Estimates for ideal, clean interfaces

We ran estimated r2SCAN+rVV10 on Pm-3m LaZn(110) on P42/mnm NiF2(110) (remark: this method failed a lab check: work of separation) and found that its interfacial work of separation is 0.9 J m⁻².

We ran estimated r2SCAN+rVV10 on P63/mmc InGaO3(0001) on P63mc CdBr2(0001) [4H polytype] and found that its interfacial work of separation is 0.2 J m⁻².

When RuSb2(110) on a SrCN2(01-12) substrate is calculated with estimated r2SCAN+rVV10, the interfacial work of separation is 0.4 J m⁻².

When hexagonal Co(0001) on a NdN(100) substrate is calculated with estimated r2SCAN+rVV10 (remark: this method failed a lab check: work of separation), the interfacial work of separation is 2 J m⁻².

When Fm-3m Co2FeAl(111) on R-3m Pt2Te3(0001) is calculated with estimated r2SCAN+rVV10, the interfacial work of separation is 2.3 J m⁻².

When Ag(100) on a Cs2HgO2(001) substrate is calculated with estimated r2SCAN+rVV10 (remark: this method failed a lab check: work of separation), the interfacial work of separation is 0.4 J m⁻².

We ran estimated r2SCAN+rVV10 on Pnma Cr3C2(001) on Fd-3m MgIn2S4(100) (remark: this method failed a lab check: work of separation) and found that its interfacial work of separation is 2.4 J m⁻².

We ran estimated r2SCAN+rVV10 on P4/n SrBr2(110) on R-3m KDyS2(0001) and found that its interfacial work of separation is 0.5 J m⁻².